Surrogate-model predictions

* monoclinic ZrO2, beryllium substituting for zirconium next to a tin atom occupying a zirconium site: ML-estimated HSE06 charge-conserving binding energy for Be_Zr(+1) + Sn_Zr(+1) → Be_Zr–Sn_Zr(+2) 0.46 eV
* HfO2 (space group Pca21), In substituting for Hf adjacent to the La_Hf substitutional defect: estimated HSE06 binding energy for all-neutral constituents 0.91 eV